Rough figures, taken from calculations and perturbed at random.

The approximate HSE06 hybrid DFT result for the [0 0 1] migration barrier of Pd diffusing interstitially in tetragonal zirconium silicate (I41/amd, zircon-type, charge state 0) is 0.1 eV.
Going by approximate HSE06 hybrid DFT, the barrier to migration along the (0 0 1) plane for Ta diffusing interstitially in hexagonal beryllium oxide (P63mc, wurtzite, charge state +5) (remark: r2SCAN's barrier changed by +0.32 eV from the smaller supercell to the larger, so it may not be converged in the cell's size; In r2SCAN another form that isn't compact lies up to 0.2 eV below the one that the barrier counts from) should be 2.18 eV.
Here the barrier to migration along the (1 0 0) plane for Va_Hf-mediated Sr_Hf diffusion in monoclinic hafnium oxide (P21/c, monoclinic, charge state -6) (remark: The guest and the vacancy have formal charges of one sign, so they may repel, and be kept together only by the definition) is given by approximate r2SCAN meta-GGA as 3.34 eV.
In the approximate r2SCAN meta-GGA description of Va_S-mediated O_S diffusion in cubic zinc sulfide (F-43m, zinc-blende, charge state +2), the 3D migration barrier is about 1.9 eV.
The approximate HSE06 hybrid DFT prediction for the 3D migration barrier of Cl migration by the vacancy mechanism in ZnTe (F-43m, zinc-blende, on Te's site, paired with a vacancy of Te, charge +1) is 2.02 eV.
The approximate HSE06 hybrid DFT prediction for the 3D migration barrier of O diffusing interstitially in gallium arsenide (charge state 0) is about 2.15 eV.
What does approximate r2SCAN meta-GGA give for the barrier to migration along the (0 0 1) plane of Ni diffusing interstitially in trigonal lanthanum oxide (P-3m1, hexagonal, charge state +2, unpaired electrons: 2) (remark: The lowest form's or the saddle's largest moves, in the smaller cell and then in HSE06, add up to over 0.8 Å, so HSE06's value is less sure)? about 1.25 eV.
Approximate r2SCAN meta-GGA puts the 3D migration barrier for Va_Ag-mediated Ni_Ag diffusion in silver at 1.0 eV.
In approximate r2SCAN meta-GGA, the 3D migration barrier associated with He diffusing interstitially in cubic SiGe (F-43m, ordered zinc-blende, charge state 0) is about 0.44 eV.
We consider Va_Ti-mediated Zr_Ti diffusion in tetragonal titanium dioxide (P42/mnm, rutile, charge state -4), for which the approximate r2SCAN meta-GGA [0 0 1] migration barrier is about 2.40 eV.
With the approximate r2SCAN meta-GGA functional, the 3D migration barrier for Al migration by the interstitial mechanism in In2O3 (Ia-3, bixbyite, charge +3) works out to about 1.5 eV.
As for Ca diffusing interstitially in cubic boron nitride (F-43m, zinc-blende, charge state +2) (remark: In r2SCAN a form with the displaced host atom further from the guest, or the host further rearranged, lies up to 0.3 eV below the lowest compact form), the 3D migration barrier with approximate HSE06 hybrid DFT comes out at about 2.22 eV.
Approximate r2SCAN meta-GGA puts the barrier to migration along the (0 0 1) plane for Ti diffusing interstitially in hexagonal boron nitride (P63/mmc, hexagonal, charge state +2, unpaired electrons: 2) at 0.69 eV.
The approximate r2SCAN meta-GGA number for the 3D migration barrier of La diffusing interstitially in gallium antimonide (charge state +3) is about 2.2 eV.
For Ti migration by the interstitial mechanism in ZrO2 (P21/c, monoclinic, charge +2) (remark: If the spin changes on the way, to 2 unpaired electrons, the barrier in HSE06 could be as low as 2.35 eV), the [1 0 1] migration barrier at the approximate r2SCAN meta-GGA level of theory is 2.50 eV.
When N diffusing interstitially in tetragonal hafnium silicate (I41/amd, zircon-type, charge state +3) is treated with approximate r2SCAN meta-GGA, the 3D migration barrier is about 2.7 eV.
